{"compound": "interface between crystalline Sr and Al2O3, interfacial oxygen 7 nm⁻²", "method": "ML-r²SCAN", "remark": "a learned potential made the glass; this method failed a lab check", "effective work function [eV]": 3.2}
{"compound": "interface between Sb3Sc and ZrO2", "method": "ML-r²SCAN", "remark": "a learned potential made the glass; this method failed a lab check", "effective work function [eV]": 3.9}